* tetragonal Sc₃Pd₄Sn in P4/mmm: ML-DFT-r2SCAN electron-phonon resistivity at 300 K 33.6 μΩ cm
* monoclinic Zr₄Ga₂C in P2₁/m: ML-DFT-r2SCAN electron-phonon resistivity at 300 K 89 μΩ cm
* tetragonal AlSnO₂ in I4/mmm: ML-DFT-PBEsol electron-phonon resistivity at 300 K 11.3 μΩ cm
* MgIr in Pm-3m: ML-PBEsol + SOC electron-phonon resistivity at 300 K 5.1 μΩ cm
* orthorhombic Pd₃Te₂ in Cmcm: ML-PBEsol + SOC electron-phonon resistivity at 300 K 38.5 μΩ cm
* tetragonal IrS₂ (iridium disulfide) in P4₂/mnm: ML-DFT-r2SCAN electron-phonon resistivity at 300 K 36.1 μΩ cm
* tetragonal Ni₂Rh₂GeSi in P4mm: ML-DFT-r2SCAN electron-phonon resistivity at 300 K 20.1 μΩ cm
* trigonal Ti₁₀Ge₇ in P3̄1m: ML-DFT-r2SCAN electron-phonon resistivity at 300 K 81 μΩ cm
* monoclinic SrCu₃Ni₂Bi₂Ir₂ in P2: ML-DFT-r2SCAN electron-phonon resistivity at 300 K 39.2 μΩ cm
* orthorhombic Pd₂Ga in Cmc2₁: ML-DFT-r2SCAN electron-phonon resistivity at 300 K 19.5 μΩ cm
* orthorhombic Hf₃LaC in Cmcm: ML-DFT-r2SCAN electron-phonon resistivity at 300 K 81 μΩ cm
* orthorhombic Ac₁₆Zr₄C₁₄N in Fmm2: ML-DFT-r2SCAN electron-phonon resistivity at 300 K 135 μΩ cm
* cubic CaHfFe₄Cu₄Ag₂ in F4̄3m: ML-PBEsol + SOC electron-phonon resistivity at 300 K 38.9 μΩ cm
* trigonal RhPd₁₄Cu in P3̄m1: ML-DFT-r2SCAN electron-phonon resistivity at 300 K 13.5 μΩ cm
* tetragonal BaAg₂Rh₂ in I4/mmm: ML-DFT-r2SCAN electron-phonon resistivity at 300 K 31.9 μΩ cm
* orthorhombic Pd₅Al in Cmmm: ML-DFT-PBEsol electron-phonon resistivity at 300 K 11.0 μΩ cm
* tetragonal Ti₂PtMg in P4/mmm: ML-DFT-PBEsol electron-phonon resistivity at 300 K 28.8 μΩ cm
* triclinic SrCaIn₂Ga₂Ag₆ in P1: ML-DFT-r2SCAN electron-phonon resistivity at 300 K 28.7 μΩ cm
* Pt4GaAl3 in R3: ML-DFT-r2SCAN electron-phonon resistivity at 300 K 26.8 μΩ cm
* orthorhombic MoAlHf in Cmcm: ML-DFT-r2SCAN electron-phonon resistivity at 300 K 33.9 μΩ cm
* rhombohedral Li₂BaMg₂Si₂ in R3̄m: ML-DFT-PBEsol electron-phonon resistivity at 300 K 75 μΩ cm
* monoclinic CaCoGa₂O₄ in P2/m: ML-DFT-r2SCAN electron-phonon resistivity at 300 K 31.6 μΩ cm
* Ag3K in P-31m: ML-DFT-r2SCAN electron-phonon resistivity at 300 K 9.0 μΩ cm
* rhombohedral Sc₃ZnB₅ in R32: ML-DFT-r2SCAN electron-phonon resistivity at 300 K 17.7 μΩ cm
* monoclinic YbGa₂ in Pc: ML-DFT-r2SCAN electron-phonon resistivity at 300 K 34.9 μΩ cm
* monoclinic CaHf₃Mn₁₈V₁₅Cu₅ in Pm: ML-DFT-r2SCAN electron-phonon resistivity at 300 K 74 μΩ cm
* hexagonal ZrSc₂TiMn₁₂ in P6̄: ML-DFT-r2SCAN electron-phonon resistivity at 300 K 131 μΩ cm
* TaIr3O8 in P2/m: ML-DFT-PBEsol electron-phonon resistivity at 300 K 21.9 μΩ cm
* tetragonal YAgSb₂ in P4/nmm: ML-DFT-r2SCAN electron-phonon resistivity at 300 K 22.1 μΩ cm
* ZrBe in Pnma: ML-DFT-PBEsol electron-phonon resistivity at 300 K 48 μΩ cm
* hexagonal ScPdLa in P6̄2m: ML-DFT-r2SCAN electron-phonon resistivity at 300 K 147 μΩ cm
* hexagonal Ba₃ZnCu₃Sn₂Pt in P6̄m2: ML-DFT-r2SCAN electron-phonon resistivity at 300 K 40.1 μΩ cm